Learned estimates of DFT results for possibly hypothetical materials (not first-principles results).

With ML-r²SCAN+rVV10 with HSE06 band edges, we obtain for CoSi2(111)/monolayer PtTe2 (remark: this method failed a lab check) an electron Schottky barrier of 0.87 eV.
With ML-DFT-HSE06, we obtain for a-SiSrTaON (27.1 at.% Si, 9 at.% Sr, 3.1 at.% Ta, 40.1 at.% O and 20.7 at.% N) (remark: a learned potential made the glass) an estimated band gap including tail states of 3.89 eV.
With ML-DFT-r2SCAN, we obtain for a neutral Ga vacancy (VGa) in Ni2GaSi [P2_1, No. 4] (Ga-rich) a defect formation enthalpy ΔHf of 0.65 eV.
With ML-DFT-r2SCAN, we obtain for ordered AgAl0.5Ga0.5TeSe [P1, No. 1] an average LTC at room temperature excluding isotope scattering, from r2SCAN Boltzmann transport calculations of 0.86 W m⁻¹ K⁻¹.
Calculations on Bi6SrO8(SO4)2 [C2, No. 5] with ML-r²SCAN+U and HSE06 yield a low-frequency dielectric constant of 26.0.
With ML-r²SCAN+rVV10 with HSE06 band edges, we obtain for interstitial Se in WSeS [P-6m2] (in the growth that favours it most) (remark: further charges may be stable) an E_form (EF at midgap) of 3.99 eV.
With ML-DFT-r2SCAN, we obtain for a film of Nb3Ga2 on GaN(10-10) an interfacial energy σ of 1.78 J/m².
With ML-r²SCAN+rVV10, we obtain for Ag2PbSeS2 [Cmc21] a ΔEf of -0.13 eV atom⁻¹.
Calculations on the TiNb2S9 (102) surface [P2_1/m, No. 11] with ML-r²SCAN+rVV10 yield a surface energy of 0.29 J/m².
Calculations on the Pr3Ni4Ge4 (010) surface [Immm, No. 71] with ML-DFT-r2SCAN yield a workfunction of 3.75 eV.
With ML-r²SCAN, with HSE06's ε∞, we obtain for SiNbVO6 [Pc, No. 7] a low-frequency dielectric constant of 27.0.
With ML-r²SCAN+rVV10, we obtain for the Cd(0001)/SrO(110) interface (remark: this method failed a lab check) a work of separation (WoS) of 1.15 J/m².